Estimated by a model fitted to DFT

## AgInSe2(110) [I-42d] deposited on MgI2(0001) [P-3m1]
estimated r2SCAN+rVV10 results
interfacial work of separation: 0.16 J m⁻²

## Zr(10-10) [P6_3/mmc] deposited on MoTe2(001) [P2_1/m]
estimated r2SCAN+rVV10 results
interfacial work of separation: 1.85 J m⁻²

## CoSi2(111) [Fm-3m] deposited on GaAsO4(0001) [P3_121]
estimated r2SCAN+rVV10 results
remark: this method failed a lab check: work of separation
interfacial work of separation: 1.16 J m⁻²

## Cmcm FeAl6(001) on R3m MoS2(0001)
estimated r2SCAN+rVV10 results
remark: this method failed a lab check: work of separation
interfacial work of separation: 0.66 J m⁻²

## R32 Ni3S2(10-11) on P63/mmc Ti(0001)
estimated r2SCAN+rVV10 results
interfacial work of separation: 3.76 J m⁻²

## Im-3m W(111) on P63mc CdSe(0001)A
estimated r2SCAN+rVV10 results
remark: this method failed a lab check: work of separation
interfacial work of separation: 2.21 J m⁻²

## LaS(100) [Fm-3m] deposited on LaSeF(10-10) [P6_3/mmc]
estimated r2SCAN+rVV10 results
remark: this method failed a lab check: work of separation
interfacial work of separation: 1.01 J m⁻²

## Ta2Se3(10-1) [P2_1/m] deposited on ZnTe(110) [F-43m]
estimated r2SCAN+rVV10 results
remark: this method failed a lab check: work of separation
interfacial work of separation: 0.24 J m⁻²

## Ag(110) [Fm-3m] deposited on SiSe2(010) [Ibam]
estimated r2SCAN+rVV10 results
remark: this method failed a lab check: work of separation
interfacial work of separation: 0.55 J m⁻²

## interface between Al(111) and TiSi(001)
estimated r2SCAN+rVV10 results
remark: this method has passed no lab check, and failed one on pairs that react
interfacial work of separation: 2.3 J m⁻²

## Fm-3m NbC(100) on Fd-3m YRh2(111)
estimated r2SCAN+rVV10 results
interfacial work of separation: 2.77 J m⁻²

## Nb(110) on MoN(0001) (δ-MoN structure)
estimated r2SCAN+rVV10 results
remark: this method has passed no lab check, and failed one on pairs that react
interfacial work of separation: 4.98 J m⁻²

## Fm-3m PbSe(100) on P4/nmm SrHBr(001)
estimated r2SCAN+rVV10 results
interfacial work of separation: 0.42 J m⁻²

## HoHg(100) [Pm-3m] deposited on BaHBr(001) [P4/nmm]
estimated r2SCAN+rVV10 results
remark: this method failed a lab check: work of separation
interfacial work of separation: 0.6 J m⁻²

## MgPd(100) [Pm-3m] deposited on Y2C(0001) [R-3m]
estimated r2SCAN+rVV10 results
interfacial work of separation: 3.4 J m⁻²

## Im-3m V(111) on Pm-3m VIr3(100)
estimated r2SCAN+rVV10 results
interfacial work of separation: 5.75 J m⁻²